Surrogate-model predictions

formula & symmetry & case & theory & remark & result \\
\hline
monoclinic HfO$_2$ & P2$_1$/c & Te$_{\mathrm{O}}$–Na$_{\mathrm{i}}$ center & surrogate DFT-HSE06 & shallow levels aren't counted & charge-state transition level (+1/-1) referenced to the VBM 5.22 eV \\
alpha-Al$_2$O$_3$ & R-3c & Mg$_{\mathrm{Al}}$–Mn$_{\mathrm{i}}$ center & ML-DFT-HSE06 & shallow levels aren't counted & charge-state transition level (-1/-2) referenced to the VBM 7.65 eV \\
4H-SiC & - & Ca$_{\mathrm{C}}$–Si$_{\mathrm{C}}$ center & ML-DFT-HSE06 & shallow levels aren't counted & charge-state transition level (+2/+1) referenced to the VBM 0.93 eV \\
low quartz (SiO$_2$) & - & Ca$_{\mathrm{Si}}$–O$_{\mathrm{i}}$ center & surrogate DFT-HSE06 & shallow levels aren't counted & charge-state transition level (0/-1) referenced to the VBM 2.66 eV \\
monoclinic ordered Hf$_{0.5}$Zr$_{0.5}$O$_2$ & Pc & Re$_{\mathrm{Zr}}$–Zn$_{\mathrm{Zr}}$ center, chemically ordered alloy & ML-DFT-HSE06 & shallow levels aren't counted & charge-state transition level (+1/0) referenced to the VBM 2.88 eV \\
diamond cubic Si & Fd-3m & Se$_{\mathrm{Si}}$–Li$_{\mathrm{i}}$ center & estimated DFT-HSE06 & shallow levels aren't counted & charge-state transition level (+1/0) referenced to the VBM 1.09 eV \\
zinc-blende ZnS & F-43m & Ag$_{\mathrm{Zn}}$–Si$_{\mathrm{Zn}}$ center & estimated DFT-HSE06 & shallow levels aren't counted & charge-state transition level (+1/-1) referenced to the VBM 2.8 eV \\
bixbyite Y$_2$O$_3$ & - & Ga$_{\mathrm{Y}}$–Cl$_{\mathrm{i}}$ center & estimated DFT-HSE06 & shallow levels aren't counted & charge-state transition level (+2/+1) referenced to the VBM 0.6 eV \\